formula	symmetry	system	theory	remark	result
MgSeO₃	Pnma	Mg vacancy, in the growth limit that most favours this defect	ML-r²SCAN with HSE06 band edges	further charges may be stable	formation energy with Fermi level in mid gap 0.30 eV
Ca₅P₈	C2/m	H in an interstitial position, in the growth limit that most favours this defect	ML-r²SCAN with HSE06 band edges	further charges may be stable	formation energy with Fermi level in mid gap 1.12 eV
Ag2Ga2TeS3	C2	Ag on Ga's site, in the growth that favours it most	ML-r²SCAN with HSE06 band edges	further charges may be stable	formation energy with Fermi level in mid gap 1.34 eV
NaZnAsO₄	P2₁/c	Pm incorporated on the Na sublattice, in the growth limit that most favours this defect	ML-r²SCAN with HSE06 band edges	further charges may be stable	formation energy with Fermi level in mid gap 1.19 eV
HgCd₃Te₄	Pmn2₁	Te vacancy	an ML model of the study of a defect (r²SCAN+rVV10, against HSE06's band edges)	further charges may be stable	defect's formation energy in mid-gap, under the growth that favours it 1.70 eV
AlSbO₄	I4₁md	Au in an interstitial position	an ML model of the study of a defect (r²SCAN, against HSE06's band edges)	further charges may be stable	defect's formation energy in mid-gap, under the growth that favours it 5.89 eV
Ag2GaBSe4	I-4	Se on B's site, in the growth that favours it most	ML-r²SCAN with HSE06 band edges	further charges may be stable	formation energy with Fermi level in mid gap 1.70 eV
Aurivillius-phase Bi₂W₂O₉	Pbcn	N incorporated on the O sublattice, in the growth limit that most favours this defect	ML-r²SCAN with HSE06 band edges	further charges may be stable	formation energy with Fermi level in mid gap 2.85 eV
RaCd₂Se₃	Cc	Cl incorporated on the Se sublattice, in the growth limit that most favours this defect	ML-r²SCAN with HSE06 band edges	further charges may be stable	formation energy with Fermi level in mid gap 0.17 eV
ZrTiTe₄	Pnma	interstitial Ti, in the growth limit that most favours this defect	ML-r²SCAN with HSE06 band edges	further charges may be stable	formation energy with Fermi level in mid gap 0.93 eV
Cu₂MgSiSe₂S₂	Fmm2	P incorporated on the Si sublattice, in the growth limit that most favours this defect	ML-r²SCAN with HSE06 band edges	further charges may be stable	formation energy with Fermi level in mid gap 1.93 eV
Bi₂Te₃	R3̄m	H in an interstitial position, in the growth limit that most favours this defect	ML-r²SCAN+rVV10 with HSE06 band edges	further charges may be stable	formation energy with Fermi level in mid gap 1.52 eV
SrCN₂	R3̄m	H in an interstitial position, in the growth limit that most favours this defect	ML-r²SCAN with HSE06 band edges	further charges may be stable	formation energy with Fermi level in mid gap 1.81 eV
Bi₂Se₂O	R3m	N incorporated on the O sublattice, in the growth limit that most favours this defect	ML-r²SCAN+rVV10 with HSE06 band edges	further charges may be stable	formation energy with Fermi level in mid gap 2.53 eV
Ga₂Se₃	Cc	interstitial Ga, in the growth limit that most favours this defect	ML-r²SCAN with HSE06 band edges	further charges may be stable	formation energy with Fermi level in mid gap 2.05 eV
LiInSeS	I2₁2₁2₁	H in an interstitial position	an ML model of the study of a defect (r²SCAN+rVV10, against HSE06's band edges)	further charges may be stable	defect's formation energy in mid-gap, under the growth that favours it 1.29 eV
AcF₂I	P3̄m1	Sr incorporated on the Ac sublattice	an ML model of the study of a defect (r²SCAN+rVV10, against HSE06's band edges)	further charges may be stable	defect's formation energy in mid-gap, under the growth that favours it -0.12 eV
BaH2P2O7	C2/c	interstitial H, in the growth that favours it most	ML-r²SCAN with HSE06 band edges	further charges may be stable	formation energy with Fermi level in mid gap 1.34 eV
AgSeO₃F	P2₁	O vacancy, in the growth limit that most favours this defect	ML-r²SCAN with HSE06 band edges	further charges may be stable	formation energy with Fermi level in mid gap 0.41 eV
SrS	Cmcm	Mg incorporated on the S sublattice	an ML model of the study of a defect (r²SCAN+rVV10, against HSE06's band edges)	further charges may be stable	defect's formation energy in mid-gap, under the growth that favours it 1.07 eV
Ca4CdPo4Te	I-4	interstitial Ni	an ML model of the study of a defect (r²SCAN, against HSE06's band edges)	further charges may be stable	defect's formation energy in mid-gap, under the growth that favours it 1.65 eV
InGaAs2	I-42d	V on Ga's site, in the growth that favours it most	ML-r²SCAN+rVV10 with HSE06 band edges	further charges may be stable	formation energy with Fermi level in mid gap 1.04 eV
KNb₃O₈	Cmcm	H in an interstitial position, in the growth limit that most favours this defect	ML-r²SCAN with HSE06 band edges	further charges may be stable	formation energy with Fermi level in mid gap -0.55 eV
MgMoO₄	P2/c	F in an interstitial position	an ML model of the study of a defect (r²SCAN, against HSE06's band edges, with one trapped carrier's self-interaction removed)	further charges may be stable	defect's formation energy in mid-gap, under the growth that favours it 3.17 eV